Surrogate-model predictions

Task: estimate the surrogate r2SCAN+rVV10 result for KPrTe$_2$(0001) covered by ZrAl$_3$(101) (remark: this method failed a lab check: work of separation).
Answer: work of separation (WoS) 0.44 J/m2

Task: estimate the surrogate r2SCAN+rVV10 result for RbLaO$_2$(10$\bar{1}$4) covered by Cu$_2$ZnSnS$_4$(001).
Answer: work of separation (WoS) 1.12 J/m2

Q: What does surrogate r2SCAN+rVV10 give for Li(110) bonded to Mo$_2$N(001) (remark: this method has passed no lab check, and failed one on pairs that react)?
A: The interfacial cleavage energy is 2.29 J/m2.

Q: What does surrogate r2SCAN+rVV10 give for InSb(100) covered by Rh(100) (remark: this method failed a lab check: work of separation)?
A: The work of separation (WoS) is 3.02 J/m2.

Task: estimate the surrogate r2SCAN+rVV10 result for Zr$_2$Si(001) covered by TiAlN$_2$(001) [rock salt (100)].
Answer: work of separation (WoS) 3.35 J/m2

Task: estimate the surrogate r2SCAN+rVV10 result for W$_5$Si$_3$(100) covered by TiW(110) [bcc (110)].
Answer: work of separation (WoS) 3.42 J/m2

Q: What does surrogate r2SCAN+rVV10 give for TiSb$_2$(110) covered by TiRe(110)?
A: The work of separation (WoS) is 3.45 J/m2.

Task: estimate the surrogate r2SCAN+rVV10 result for Im-3m Mo(111) on Pm-3m SrTiO3(100) (remark: this method failed a lab check: work of separation).
Answer: work of separation (WoS) 2.34 J/m2

Q: What does surrogate r2SCAN+rVV10 give for cubic La(100) covered by ScAl$_3$(100)?
A: The work of separation (WoS) is 2.38 J/m2.

Task: estimate the surrogate r2SCAN+rVV10 result for Zr$_2$Se(010) covered by AlB2-type YSi$_2$(11$\bar{2}$0).
Answer: work of separation (WoS) 2.27 J/m2

Q: What does surrogate r2SCAN+rVV10 give for Y$_2$SiO$_5$(20$\bar{1}$) covered by KAuO$_2$(011)?
A: The work of separation (WoS) is 0.79 J/m2.

Q: What does surrogate r2SCAN+rVV10 give for Sr(001) on TiC(110) (rock salt structure) (remark: this method has passed no lab check, and failed one on pairs that react)?
A: The interfacial cleavage energy is 2.21 J/m2.

Q: What does surrogate r2SCAN+rVV10 give for TmMg(100) covered by TiRu(111)?
A: The work of separation (WoS) is 3.96 J/m2.

Task: estimate the surrogate r2SCAN+rVV10 result for SrMg$_2$Sb$_2$(10$\bar{1}$1) covered by Cu(111) (remark: this method failed a lab check: work of separation).
Answer: work of separation (WoS) 1.36 J/m2

Task: estimate the surrogate r2SCAN+rVV10 result for Nb(111) covered by Ti$_8$C$_5$(0001).
Answer: work of separation (WoS) 4.35 J/m2

Q: What does surrogate r2SCAN+rVV10 give for YInO$_3$(10$\bar{1}$0) covered by cubic CdSe(100)?
A: The work of separation (WoS) is 1.12 J/m2.

Q: What does surrogate r2SCAN+rVV10 give for Gd$_2$BiO$_2$(101) covered by LiZn(111)?
A: The work of separation (WoS) is 1.29 J/m2.

Task: estimate the surrogate r2SCAN+rVV10 result for Pm-3m MgAu(110) on P63/mmc Re(0001).
Answer: work of separation (WoS) 2.92 J/m2

Q: What does surrogate r2SCAN+rVV10 give for LaMg(100) covered by SrHg(111)?
A: The work of separation (WoS) is 1.49 J/m2.

Q: What does surrogate r2SCAN+rVV10 give for ZnTe(111)B covered by Bi(0001) (remark: this method failed a lab check: work of separation)?
A: The work of separation (WoS) is 0.39 J/m2.

Task: estimate the surrogate r2SCAN+rVV10 result for hexagonal BN(0001) covered by YB$_6$(111) (remark: this method failed a lab check: work of separation).
Answer: work of separation (WoS) 0.34 J/m2

Task: estimate the surrogate r2SCAN+rVV10 result for MgTe$_2$(100) covered by CaMoO$_4$(001).
Answer: work of separation (WoS) 0.34 J/m2

Q: What does surrogate r2SCAN+rVV10 give for monoclinic ZrO$_2$(110) covered by Sn(101) (remark: this method failed a lab check: work of separation)?
A: The work of separation (WoS) is 0.71 J/m2.

Q: What does surrogate r2SCAN+rVV10 give for Ta$_2$C(10$\bar{1}$0) covered by NbAu$_2$(11$\bar{2}$0)?
A: The work of separation (WoS) is 4.85 J/m2.